Surrogate-model predictions

zinc-blende GaAs, Ga atom occupying an As site next to La replacing a Ga atom by surrogate HSE06 (remark: shallow levels aren't counted) -> ε(-1/-2) − E_V 0.91 eV
rock-salt MgO, Lu_Mg-Nb_Mg pair by ML-HSE06 (remark: shallow levels aren't counted) -> +2/+1 charge-state transition energy above the VBM 4.85 eV
CuAu-I ordered InGaAs2, Ta_In substitutional defect paired with the Co_i defect at nearest-neighbour distance, an ordered alloy by surrogate HSE06 (remark: shallow levels aren't counted) -> +2/+1 ionization level above the VBM 0.2 eV
monoclinic HfO2, Ca on Hf's site next to interstitial Mn by surrogate HSE06 (remark: shallow levels aren't counted) -> position of the -1/-2 level above the VBM 4 eV
zinc-blende CdTe in F-43m, complex of the H_i defect and a single Ta atom replacing Cd at nearest-neighbour separation by surrogate HSE06 (remark: shallow levels aren't counted) -> E(+2/0) − E_VBM 0.93 eV
hexagonal La2O3 in P-3m1, interstitial Cu next to interstitial Cu by ML-HSE06 (remark: shallow levels aren't counted) -> location of ε(0/-2) above the valence band edge 4.72 eV
zircon-type HfSiO4, one Ta atom in place of a host Hf atom adjacent to Sn at a site normally held by Hf by ML-HSE06 (remark: shallow levels aren't counted) -> transition level above valence band (+1/-1) 4.84 eV
cubic Sc2O3, La on the Sc site paired with Y substituting for Sc by estimated HSE06 (remark: shallow levels aren't counted) -> transition level above valence band (+1/0) 0.46 eV
wurtzite BeO, As_O-F_i pair by ML-predicted HSE06 (remark: shallow levels aren't counted) -> transition level above valence band (+2/+1) 1.83 eV
2H-AlN, substitutional nickel on the aluminum sublattice beside sodium on the aluminum site by ML-estimated HSE06 (remark: shallow levels aren't counted) -> ε(-2/-3) above the valence band maximum 2.73 eV
HfZrO4 in Pc, nearest-neighbour pair of Ga at a site normally held by Zr and P at a site normally held by Hf, an ordered alloy by estimated HSE06 (remark: shallow levels aren't counted) -> position of the 0/-2 level above the VBM 4.42 eV
crystalline InGaZnO4, with Ga and Zn ordered in rows, Fe substituting for Ga immediately neighbouring Al on the In sublattice by ML-estimated HSE06 (remark: shallow levels aren't counted) -> ε(+1/0) referenced to the valence band edge 0.37 eV
β-Ga2O3, first-neighbour pair formed by a single S atom replacing O and an interstitial F atom by surrogate HSE06 (remark: shallow levels aren't counted) -> +4/+3 thermodynamic level (from VBM) 0.64 eV
beta-Si3N4 in P63/m, first-neighbour pair formed by Ta at a site normally held by Si and one C atom in place of a host N atom by ML-HSE06 (remark: shallow levels aren't counted) -> thermodynamic charge transition level (-1/-2) from the valence band 5.25 eV
C in Fd-3m, nearest-neighbour pair of interstitial C and Sb at a site normally held by C by ML-predicted HSE06 (remark: shallow levels aren't counted) -> thermodynamic +2/+1 level above the valence band 0.09 eV
h-BN, Al_B-Cu_i pair by ML-estimated HSE06 (remark: shallow levels aren't counted) -> E(+1/0) − E_VBM 3.3 eV